# Estimates from a network trained on simulations for real and hypothetical materials

Within ML-r²SCAN+rVV10 with HSE06 band edges, P3221 SiO2(01-11) on P3221 SiO2(10-10) is found to have a valence offset (film less substrate) of 0.24 eV.

tetragonal AlInP2 (112) [zincblende (110)] on an orthorhombic Ag2BaSnS4 (001) substrate was studied in ML-r²SCAN+rVV10 with HSE06 band edges, where its valence offset (film less substrate) equals -0.47 eV.

Within ML-r²SCAN+rVV10 with HSE06 band edges, tetragonal PrOI (001) on a trigonal SiO2 (10-10) substrate (remark: 4f levels left out) is found to have a valence offset (film less substrate) of 2.42 eV.

Within ML-r²SCAN+rVV10 with HSE06 band edges, tetragonal CaHI (001) on an orthorhombic ZnAs (100) substrate is found to have a valence offset (film less substrate) of -1.57 eV.

cubic CdSe (100) on an orthorhombic InS (100) substrate was studied in ML-r²SCAN+rVV10 with HSE06 band edges, where its valence offset (film less substrate) equals 0.76 eV.

cubic Si (111) on a monoclinic Ta2O5 (110) substrate was studied in ML-r²SCAN+rVV10 with HSE06 band edges, where its valence offset (film less substrate) equals 3.38 eV.

zinc-blende BN (100) on a monoclinic AlNbO4 (20-1) substrate was studied in ML-r²SCAN+rVV10 with HSE06 band edges, where its valence offset (film less substrate) equals 1.83 eV.

cubic ErAuSn (110) on a rhombohedral RbSmSe2 (0001) substrate, lattice match 2 was studied in ML-r²SCAN+rVV10 with HSE06 band edges (remark: 4f levels left out), where its valence offset (film less substrate) equals 0.16 eV.

Within ML-r²SCAN+rVV10 with HSE06 band edges, rhombohedral AgScO2 (01-12) on a tetragonal NdOBr (001) substrate (remark: 4f levels left out) is found to have a valence offset (film less substrate) of 1.78 eV.

Within ML-r²SCAN+rVV10 with HSE06 band edges, cubic CdS (110) on a rhombohedral AlF3 (10-14) substrate is found to have a valence offset (film less substrate) of 5.34 eV.

Within ML-r²SCAN+rVV10 with HSE06 band edges, tetragonal InGaSb2 (100) [zincblende (110)] on a cubic Na2S (111) substrate is found to have a valence offset (film less substrate) of 1.21 eV.

SiO2 (100) (P4_12_12) on a stannite-type Cu2CdSnTe4 (001) substrate was studied in ML-r²SCAN+rVV10 with HSE06 band edges, where its valence offset (film less substrate) equals -3.66 eV.